Approximate values: calculated results with some random noise added.

Approximate HSE06 change in the band discontinuities (Si₀.₅Ge₀.₅ minus germanium) for Sn in place of Ge or Si at the interface of Si0.5Ge0.5 on Ge(001) (1.55×10¹⁴ per cm²) (remark: the alloy is an ordered stand-in): 0.01 eV.
For the metastable (+1/0) CTL below the CBM of a vacancy of Ga next to interstitial H in InGaZnO4 (P2/m, an ordered alloy) (remark: the host may rearrange around v_Ga–H_i(+1); the host may rearrange around v_Ga–H_i(0)), approximate HSE06 yields about 1.60 eV.
Approximate r²SCAN+rVV10 with HSE06 band edges puts the CBO (MgCN₂ relative to Sm₂O₂Se) for the MgCN₂ (011̄2) (R3̄m)/Sm₂O₂Se (011̄1) (P3̄m1) heterojunction (remark: 4f levels left out) at about 1.08 eV.
Question: For the nitrogen–vacancy centre (NC–VC) in diamond (carbon), what is the complex binding energy (positive = bound) for N_{C}• + v_{C}× → (N_{C}-v_{C})• in approximate HSE06? Answer: 1.82 eV.
Going by approximate r²SCAN+rVV10, the interfacial work of separation for a Mo (110)/S-ended 211 MAX-structured Ti₂SC (0001) stack should be 2.98 J m-2.
Using approximate r²SCAN+rVV10 with HSE06 band edges, we find that the VBO (MoSSe relative to GeH) for 1L-GeH/1L-MoSSe (remark: this method failed a lab check: barrier for holes) is -0.21 eV.
Approximate HSE06 puts the complex binding energy (positive = bound) for Ga_{Si}′ + Sb_{Si}• → (Ga_{Si}-Sb_{Si})× for Ga on Si's site next to Sb on Si's site in diamond cubic Si (Fd-3m) at about 0.61 eV.
Here the interfacial work of separation for CoSi (111) (P2₁3) deposited on Ag₃PS₄ (110) (Pmn2₁) (remark: this method failed a lab check: work of separation) is given by approximate r²SCAN+rVV10 as about 1.49 J m-2.
Based on approximate HSE06+SOC, the VBO (Cd₀.₁₂₅Mg₀.₈₇₅Se relative to CdS₀.₉₃₇₅Se₀.₀₆₂₅) for the Cd₀.₁₂₅Mg₀.₈₇₅Se–CdS₀.₉₃₇₅Se₀.₀₆₂₅ heterointerface on a (001) InP substrate is estimated at -0.10 eV.
Estimated diffusion barrier in the (2 0 1̄) plane (upper limit) for interstitial Be (Beᵢ) diffusion in β-gallia (2+ charge state) (approximate r²SCAN): about 1.66 eV.
The approximate r²SCAN+rVV10 result for the energy per unit area to separate the interface into unrelaxed slabs of 1L-MoSSe (Se side down) on an As (0001) electrode is about 0.3 J m-2.
When vacancy-assisted diffusion of substitutional Ca on Zn sites in zinc-blende ZnS (2- charge state) (remark: The r2SCAN search in 216 sites also met a path whose top is at only about 1.3 eV) is treated with approximate HSE06, the three-dimensional migration energy is 1.59 eV.
The entry for ScGe₂ (010) (Cmcm) deposited on AlSb (100) (F4̄3m) (remark: this method failed a lab check: work of separation) records the approximate r²SCAN+rVV10 interfacial work of separation as 1.98 J m-2.
The approximate HSE06 complex binding energy (positive = bound) for neutral pair from neutral constituents for a defect pair of Mg substituting for Zn and a missing In atom (MgZn–VIn) in indium gallium zinc oxide (InGaZnO₄) (P2/m, no. 10, compositionally ordered alloy) (remark: the host may rearrange around Mg_Zn–v_In(0); Mg_Zn–v_In can rearrange into a lower defect; the host may rearrange around v_In(0)) is about -0.50 eV.
Evaluating the (+1/0) CTL above the VBM for Fe substituting for Ga (FeGa) in β-gallia with approximate HSE06 gives 0.77 eV.
Within approximate PBE0, the complex binding energy (positive = bound) for La_{Hf}× + Sn_{Hf}× → (La_{Hf}-Sn_{Hf})× for a defect pair of La substituting for Hf and Sn substituting for Hf (LaHf–SnHf) in monoclinic hafnium dioxide (P2₁/c, no. 14) comes to about 0.55 eV.
When a (10-14) grain boundary in Ru, second form, with C in hole 2 and its roomy atom taken out is treated with approximate r²SCAN, the segregation energy normalised per defect is -1.33 eV.
